Ca3LaRh8 intermetallic (R3m); ML-r2SCAN meta-GGA; mean acoustic wave velocity: 2.76 km/s
Hg3Al2O6 (mercury aluminum oxide) (I4/mmm); ML-r2SCAN meta-GGA; pressure derivative of the band gap: 7 meV/GPa
MgNiAs (P-1); ML-r2SCAN meta-GGA; smallest principal Drude plasma energy ħω_p: 2.52 eV
Ca4Ir3O10 (calcium iridium oxide) (P21/c), neutral V_Ca center, Ca-rich; ML-r2SCAN meta-GGA; unrelaxed E_form: 7.1 eV
Te2S (C2); ML-r2SCAN+rVV10 and r2SCAN; electron polaron effective mass: 0.186 mₑ
germanium carbide (F-43m); ML-r2SCAN meta-GGA; largest effective e31 of a substrate-clamped film: 0.071 C/m2
AgInHfO4 (silver indium hafnium oxide) (Imma); ML-r2SCAN meta-GGA; electron polaron effective mass: 0.47 mₑ
MoTaNb2C4 (molybdenum tantalum niobium carbide) (P2/m); ML-r2SCAN meta-GGA; volume: 11.0 Å3/atom
Sr3Ge2 (strontium germanide) (P43212); ML-r2SCAN shifted to the HSE06 gap; Δn(λ → ∞): 0.092
CaMn5Si7 (calcium manganese silicide) (Imm2); ML-r2SCAN meta-GGA; figure of merit ρ0λ: 48.0 ×10⁻¹⁶ Ω m²
NH4VAs2O7 (P21/c); ML-r2SCAN+U shifted to the HSE06 gap; refractive index n (λ = 589 nm): 1.79
LaHfSb (lanthanum hafnium antimonide) (I4/mmm); ML-r2SCAN meta-GGA; imaginary part of the dielectric constant due to interband transitions at 1.25 eV: 18.7